Estimates for ideal, clean interfaces

We ran ML-r2SCAN+rVV10 on I41/amd MoB(001) on P3121 Te(10-10) (remark: this method failed a lab check: work of separation) and found that its work of separation W_sep is 1.56 J m-2.

When tetragonal HgCdTe2 (112) [zincblende (110)] on zircon-type HfSiO4 (101) is calculated with ML-r2SCAN+rVV10, the work of separation W_sep is 0.51 J m-2.

When R-3m RbTmO2(10-14) on Pnnm CaCl2(010) is calculated with ML-r2SCAN+rVV10, the work of separation W_sep is 0.52 J m-2.

We ran ML-r2SCAN+rVV10 on cubic Nb3Sn (110) on rhombohedral MgTiO3 (10-14) (remark: this method failed a lab check: work of separation) and found that its work of separation W_sep is 2.16 J m-2.

We ran ML-r2SCAN+rVV10 on P4/ncc Sr3SiO5(100) on P4/nmm LiOH(001) and found that its work of separation W_sep is 0.72 J m-2.

We ran ML-r2SCAN+rVV10 on InSe (0001) (P-6m2) on hexagonal MoTe2 (0001) and found that its work of separation W_sep is 0.24 J m-2.

When P63/mmc Nb2AlC(0001) on Pnma Sr2Ge(010) is calculated with ML-r2SCAN+rVV10 (remark: this method failed a lab check: work of separation), the work of separation W_sep is 2.2 J m-2.

We ran ML-r2SCAN+rVV10 on cubic LaRu2 (111) on orthorhombic KO (111) (remark: this method failed a lab check: work of separation) and found that its work of separation W_sep is 1.48 J m-2.

We ran ML-r2SCAN+rVV10 on Fd-3m Bi2Ru2O7(100) on Cmcm Ca3VN3(100) (remark: this method failed a lab check: work of separation) and found that its work of separation W_sep is 2.05 J m-2.

We ran ML-r2SCAN+rVV10 on hexagonal LiPd (10-10) on orthorhombic PtSi (101) and found that its work of separation W_sep is 3.35 J m-2.

We ran ML-r2SCAN+rVV10 on hexagonal AuSn (0001) on C15 YRh2 (110) and found that its work of separation W_sep is 3.17 J m-2.

We ran ML-r2SCAN+rVV10 on P63/mmc Ru(10-11) on Fd-3m ZnFe2O4(100) (remark: this method failed a lab check: work of separation) and found that its work of separation W_sep is 2.23 J m-2.

When Fm-3m Rb2Se(110) on Pna21 BiInO3(110) is calculated with ML-r2SCAN+rVV10, the work of separation W_sep is 0.78 J m-2.

We ran ML-r2SCAN+rVV10 on tetragonal PdHg (111) on TaN (11-20) (P-62m) and found that its work of separation W_sep is 1.58 J m-2.

When tetragonal Mo3B2 (100) on rock-salt NaH (100) is calculated with ML-r2SCAN+rVV10 (remark: this method failed a lab check: work of separation), the work of separation W_sep is 1.44 J m-2.

When Pmmn Cu3Al(001) on R-3c Zr3O(0001) is calculated with ML-r2SCAN+rVV10, the work of separation W_sep is 3.68 J m-2.